Surrogate-model predictions

crystal	system	method	migration barrier [eV]
fluorite-type CoSi$_{2}$	diffusion of cobalt-site hafnium via cobalt vacancies	ML-predicted DFT (r2SCAN)	2.6